These calculated values have been blurred a little, so none is exact

crystal	space group	system	functional	remark	result
silicon	-	nearest-neighbor pair of a C atom occupying a Si site and Au substituting for Si	approximate HSE06	-	transition level below conduction band (+1/0) 0.76 eV
4H-SiC	-	O substituting for C adjacent to a single F interstitial	approximate HSE06	-	transition level below conduction band (+1/0) 0.17 eV
zinc-blende InP	F-43m	C_P-Cd_In pair	approximate HSE06	C_P–Cd_In(+2) can rearrange into a lower defect; the host may rearrange around C_P–Cd_In(+2); C_P–Cd_In can rearrange into a lower defect	CBM-referenced depth of ε(+2/-1) 0.79 eV
beta-Ga2O3	C2/m	C_O substitution next to a Li_i interstitial	approximate HSE06	-	depth of the +1/-1 level below the CBM 1.79 eV